Read every value below as a machine-learned estimate of what the stated method would give, not as a calculation or measurement. Some random noise has been added.

The relaxed work of separation (cost per unit area of detaching the film, with the impurity on the more favourable face) for ζ-Fe2N-type W2C(101) coated with Au(001), with 5.9e14 atoms/cm² of N at the boundary (remark: this method has passed no lab check, and failed one on pairs that react), according to estimated r2SCAN+rVV10, is 1.3 J/m2.
When a pair of adjacent defects in Al2O3 (R-3c) comprising Au at a site normally held by Al and a single Cr interstitial is treated with estimated HSE06, the defect-pair binding energy (all species neutral, positive for attraction) is about 6.5 eV.
With the estimated r2SCAN functional, the work of separation for the CoAl(110)/C54-type TiSi2(111) boundary decorated with 4.5 Cr atoms per square nanometre (remark: not checked against measurements) works out to about 3.0 J/m².
In the case of a vacancy with three Sb on neighbouring lattice sites in silicon after capturing the N interstitial, the incremental binding energy (separate cluster and interstitial minus the combined complex, all neutral) from estimated HSE06 is 0.9 eV.
Here the complex binding energy (sum of the two neutral formation energies minus that of the neutral pair) for an interstitial H atom paired with one Se atom in place of a host As atom at nearest-neighbour distance in zinc-blende BAs is given by estimated HSE06 as about 1.1 eV.
Applied to the Ru(0001)/C54-type TiSi2(010) stack with 13.5 C atoms per square nanometre between the layers (remark: not checked against measurements), estimated r2SCAN gives the interfacial work of separation (both surfaces relaxed, impurity retained by the one that binds it more strongly) as 2.6 J/m².
At the estimated HSE06 level, the binding energy (cost of moving the two defects far apart, all species neutral) for substitutional S on the O site adjacent to the Y_Ti substitutional defect in tetragonal SrTiO3 is 0.45 eV.
Estimated HSE06 predicts the capture energy (drop in energy on adding one neutral interstitial to the neutral cluster) for the F_i defect held at a cluster of four Sn substituted next to a vacancy in Si (Fd-3m) to be about 1.3 eV.
The estimated HSE06 value of the binding energy (cost of moving the two defects far apart, all species neutral) for a complex of a single Si atom replacing O and one Ti atom in place of a host La atom at nearest-neighbour separation in LaAlO3 (R-3c) is 5.91 eV.
The film-substrate work of separation (including relaxation, with the impurity remaining on the surface where it is more stable) obtained with estimated r2SCAN for RuAl(110) deposited over F at a dose of 8.4e14 cm^-2 on B-ended aluminium diboride-type ZrB2(0001) (remark: not checked against measurements) is about 0.4 J/m².
The estimated r2SCAN number for the interfacial dopant segregation energy of interstitial Cl at the junction of amorphous Y0.8Al0.2O1.5 and Si(001) (remark: an idealized interface; a learned potential made the glass) is about -5.4 eV.
